HgTiO3 (mercury titanate) (Pnma), (120) surface plane; ML-r²SCAN; ionization potential (IP) 6.66 eV
amorphous La31Ga25In22Si22 oxide; ML-r2SCAN+rVV10 (remark: a learned potential made the glass); ΔE_form -2.76 eV/atom
KTc3Cl9 (P-31m); ML-HSE; predicted electronic band gap 0.39 eV
Cu alloyed with Ge (T = 550 K); ML-r²SCAN; free energy of grain boundary segregation -0.39 eV
La2Be2GeO7 (P-421m), interstitial H; an ML model of the study of a defect (r2SCAN, against HSE06's band edges) (remark: further charges may be stable); defect formation energy E_f (E_F at midgap, most favorable chemical potentials) 1.12 eV
ilmenite-type CaSnO3(01-12) on MgV2O6(001); ML-r2SCAN+rVV10 with HSE06 band edges; valence band offset (film relative to the substrate) 0.00 eV
ordered MgSn0.5Si0.5As2 (I-4), Al_Sn; ML-r2SCAN+rVV10 with HSE06 band edges (remark: further charges may be stable); transition level ε(0/-) measured from the VBM 0.05 eV
Ir(110)/1L HfS2 junction; ML-r2SCAN+rVV10; W_ad (unrelaxed) 2.07 J m⁻²
Hg4Cd2Ge3Se8S4 (P6_3/m), temperature: 300; ML-r2SCAN+rVV10; isotropic average of the lattice thermal conductivity tensor at room temperature without isotopic disorder (phonon Boltzmann equation, r2SCAN meta-GGA) 0.48 W/m-K
SiO2/HfO2 (amorphous, oxide dipole layer with Ce/W = 50/50); ML-r²SCAN (remark: a learned potential made the glass; this method failed a lab check; the HfO2 is largely crystalline); ΔVt -0.474 V
CdRb2AsH (P3); ML-r2SCAN and r2SCAN+rVV10; total (electronic + ionic) dielectric constant 9.5
amorphous Si49B35Na16 oxide; ML-r²SCAN (remark: a learned potential made the glass); static dielectric constant 4.51
Mn2V2O7 (manganese pyrovanadate) (Fdd2); ML-r2SCAN+U; clamped-ion dielectric permittivity ε(∞) 4.81
V(110) on WO3(−101) (monoclinic tungsten trioxide structure); ML-r2SCAN+rVV10 with HSE06 band edges; n-type SBH -0.10 eV
Pr2O2Se (praseodymium oxyselenide) (P-3m1), Se_O; ML-r2SCAN with HSE06 band edges (remark: further charges may be stable; 4f levels left out); transition level ε(+/0) measured from the VBM 0.25 eV
Cs2CdGeSeS3 (Cm), Cd and Cs on each other's sites, charge: 0; ML-r²SCAN; site-exchange energy for two neighboring atoms 2.11 eV
Ir2Zr2YLa (P-3m1); ML-r²SCAN; shear modulus μ 26.6 GPa
hexagonal CdSe(0001)A/Y3Ge5(001) interface; ML-r2SCAN+rVV10 (remark: this method failed a lab check); work of interfacial separation 1.18 J m⁻²
MoGa2N4 (P4_122); ML-r²SCAN; predicted electronic band gap 0.19 eV
Mo2TmKO8 (P2_1/c); ML-r²SCAN; total (electronic + ionic) dielectric constant 9.7
amorphous Ge18Sb18S64; an ML model of a learned potential; density 3.16 g/cm³
Ba2HgTe2 (P4/nmm); ML-HSE; predicted electronic band gap 1.32 eV
CdBeBr4 (P1); ML-r2SCAN+rVV10; electron effective mass m* 0.41 m_0
Y6Te2S (P2_1/c); ML-r²SCAN; bulk resistivity at room temperature 194 micro-ohm cm